Rough figures, taken from calculations and perturbed at random.

Approximate DFT-HSE06 predicts the (−2/−1) defect level above the top of the valence band for the Lu(Hf)-Nb(Hf) complex in baddeleyite-type hafnium dioxide to be 5.25 eV.
Modelling B in place of Ge or Si at the interface of Ge on Si(110) (1.59×10¹⁴ per cm²) with approximate DFT-HSE06, one finds that the impurity energy at the interface relative to the Ge interior is about 0.18 eV.
Approximate DFT-r2SCAN predicts the rigid work of separation for crystalline MoNb on an amorphous Al2O3 substrate, interfacial oxygen 2 nm⁻² (remark: a learned potential made the glass) to be 1.75 J m⁻².
The table lists the approximate r2SCAN+rVV10 with HSE06 band edges E_c(top layer) - E_c(bottom layer) for WSi2N4 on GaSe as about 0.5 eV.
The approximate DFT-HSE06 functional places the pair binding energy for neutral defects (isolated defects minus complex) for the Ge(Al)-Ge(Al) complex in α-aluminium oxide at 1.05 eV.
Q: What is the approximate r2SCAN+rVV10 with HSE06 band edges E_c(film) - E_c(substrate) for I4mm BaSrTi2O6(100) [perovskite (110)] on Fd-3m La2Zr2O7(110)? A: -2.29 eV.
The pair binding energy for Vac(Hf)^-2 + Li(i)^+1 ⇌ (Vac(Hf)-Li(i))^-1 (isolated defects minus complex) obtained with approximate DFT-HSE06 for a vacancy of Hf next to interstitial Li in monoclinic HfO2 (P21/c) (remark: the host may rearrange around v_Hf(-2)) is about 3.01 eV.
The approximate DFT-HSE06 value of the metastable (−1/0) defect level below the bottom of the conduction band for the Y(Ge)-Vac(O) complex in alpha-quartz germanium oxide (remark: the host may rearrange around Y_Ge–v_O(-1)) is about 1.79 eV.
